Estimates for ideal, clean interfaces

* Fm-3m Rb2PbCl6(111) on P-3m1 Pd3P2S8(0001): surrogate r2SCAN+rVV10 interface separation energy 0.1 J m⁻²
* tetragonal Sr2Nb5O9(001)/face-centered cubic Ac(110) interface: surrogate r2SCAN+rVV10 interface separation energy 2.08 J m⁻²
* CsCl-type VTc(100)/orthorhombic Hf3AlN(021) interface: surrogate r2SCAN+rVV10 interface separation energy 5.36 J m⁻²
* TiAl3-type NbGa3(112)/orthorhombic SnS(100) interface: surrogate r2SCAN+rVV10 (remark: this method failed a lab check: work of separation) interface separation energy 0.69 J m⁻²
* Pm-3m ScPd3(100) on P63/mmc Al5C3N(0001): surrogate r2SCAN+rVV10 (remark: this method failed a lab check: work of separation) interface separation energy 2.19 J m⁻²
* Im-3m Ra(110) on I4/mcm Ba3SiO5(112): surrogate r2SCAN+rVV10 (remark: this method failed a lab check: work of separation) interface separation energy 0.58 J m⁻²
* rhombohedral Sr2NI(11-20)/orthorhombic SnS(100) interface: surrogate r2SCAN+rVV10 interface separation energy 0.63 J m⁻²
* NiAl(110)–ZnF2(110) (rutile type) interface: surrogate r2SCAN+rVV10 (remark: this method failed a lab check: a work of adhesion's change between two substrates) work of interfacial separation per unit area 0.84 J m⁻²
* orthorhombic Ta5B6(010)/tetragonal InGaSb2(001) [zincblende (100)] interface: surrogate r2SCAN+rVV10 (remark: this method failed a lab check: work of separation) interface separation energy 1.78 J m⁻²
* cubic PdCu3(110)/tetragonal K2MgH4(001) interface: surrogate r2SCAN+rVV10 (remark: this method failed a lab check: work of separation) interface separation energy 0.91 J m⁻²
* P4/mbm Nb3Si2(110) on P-3m1 MgI2(0001): surrogate r2SCAN+rVV10 (remark: this method failed a lab check: work of separation) interface separation energy 0.46 J m⁻²
* Ca(001)–Al2O3(0001) (corundum structure) interface: surrogate r2SCAN+rVV10 (remark: this method failed a lab check: a work of adhesion's change between two substrates) work of interfacial separation per unit area 1.78 J m⁻²
* layered perovskite Ca3Ti2O7(100)/tetragonal InGaP2(001) [zincblende (100)] interface: surrogate r2SCAN+rVV10 interface separation energy 1.23 J m⁻²
* delafossite PtCoO2(0001)/tetragonal HfH2(112) interface: surrogate r2SCAN+rVV10 interface separation energy 4.89 J m⁻²
* I4/mmm Th2N2Te(103) on Fm-3m Cs2GeF6(110): surrogate r2SCAN+rVV10 interface separation energy 0.61 J m⁻²
* P4/mmm BaNb4O6(001) on C2/m TiO(201): surrogate r2SCAN+rVV10 interface separation energy 1.97 J m⁻²
* Pm-3n V3Ge(100) on F-43m ScAuSn(100): surrogate r2SCAN+rVV10 (remark: this method failed a lab check: work of separation) interface separation energy 2.92 J m⁻²
* Fm-3m TiN(100) on I4/mmm Ba3In2O6(001): surrogate r2SCAN+rVV10 (remark: this method failed a lab check: work of separation) interface separation energy 1.41 J m⁻²
* Cu3Au-type VIr3(100)/orthorhombic TiP2S6(100) interface: surrogate r2SCAN+rVV10 (remark: this method failed a lab check: work of separation) interface separation energy 2.55 J m⁻²
* orthorhombic Nb2C(100)/rhombohedral Y6WO12(01-12) interface: surrogate r2SCAN+rVV10 (remark: this method failed a lab check: work of separation) interface separation energy 2.68 J m⁻²
* L12 ScRh3(111)/1T-PtTe2(0001) interface: surrogate r2SCAN+rVV10 interface separation energy 1.98 J m⁻²
* cubic Sc4C3(110)/pyrochlore Lu2Sn2O7(110) interface: surrogate r2SCAN+rVV10 interface separation energy 2.98 J m⁻²
* bct In(001)/delafossite PtCoO2(11-20) interface: surrogate r2SCAN+rVV10 interface separation energy 2.11 J m⁻²
* cubic TmMg(100)/CsCl-type YAg(110) interface: surrogate r2SCAN+rVV10 interface separation energy 2.08 J m⁻²